Neural-network predictions (not first-principles results)

ML-r2SCAN+rVV10 predicts that a film of BaSrTi2O6 (100) [perovskite (110)] on FeP2 (010) has a shortest film–substrate distance of 1.58 angstrom.

ML-r2SCAN+rVV10 gives a film of Sr3P2O8 (0001) on MgTa2O6 (101) a shortest film–substrate distance of 2.05 angstrom.

ML-r2SCAN+rVV10 predicts that P4/nmm SrTiN2(001) on P-3m1 HfSe2(0001) has a shortest film–substrate distance of 3.21 angstrom.

ML-r2SCAN+rVV10 predicts that a film of NiSi2 (110) on Pt3Si (11-1) has a shortest film–substrate distance of 2.29 angstrom.

ML-r2SCAN+rVV10 predicts that a film of Ru (0001) on RuP2 (010) has a shortest film–substrate distance of 2.28 angstrom.

ML-r2SCAN+rVV10 gives Cmce Ba2PdF6(100) on I4/mmm Ba4Sb2O(001) a shortest film–substrate distance of 2.47 angstrom.

ML-r2SCAN+rVV10 gives a film of MgB2 (10-11) on MnAs (10-10) a shortest film–substrate distance of 2.08 angstrom.

ML-r2SCAN+rVV10 gives Pm-3m RbCaF3(110) on P42/ncm AuI(001), fit 2 a shortest film–substrate distance of 3.08 angstrom.

ML-r2SCAN+rVV10 gives P4/mmm SrNb4O6(001) on P6/mmm HfB2(10-11), fit 2 a shortest film–substrate distance of 2.31 angstrom.

ML-r2SCAN+rVV10 predicts that a film of ScNi2 (100) on Re (0001) has a shortest film–substrate distance of 2.45 angstrom.

ML-r2SCAN+rVV10 gives a film of LaMg2 (111) on MgF2 (100), fit 4 a shortest film–substrate distance of 2.13 angstrom.

ML-r2SCAN+rVV10 gives a film of TaGe2 (0001) on MgAl2Se4 (0001), fit 2 a shortest film–substrate distance of 2.88 angstrom.